Task: estimate the ML-r²SCAN result for amorphous silicon tantalum oxynitride (Si₀.₇₈Ta₀.₂₂O₁.₂₁₃N₀.₅₉₈) (remark: a learned potential made the glass).
Answer: predicted gap with tail states 2.39 eV

Task: estimate the ML-r²SCAN+D3 result for a-Ge–As–Te–S (4 at.% Ge, 12 at.% As, 64 at.% Te and 20 at.% S) (remark: a learned potential made the glass).
Answer: predicted bandgap energy with band tails omitted 1.05 eV

Task: estimate the ML-r²SCAN+D3 result for a-As–Sb–Te (26 at.% As, 28 at.% Sb and 46 at.% Te) (remark: a learned potential made the glass).
Answer: predicted bandgap energy with band tails omitted 0.97 eV

Q: What does ML-r²SCAN+D3 give for a-As–Te–Se–S (48 at.% As, 12 at.% Te, 25 at.% Se and 15 at.% S) (remark: a learned potential made the glass)?
A: The predicted bandgap energy with band tails omitted is 1.51 eV.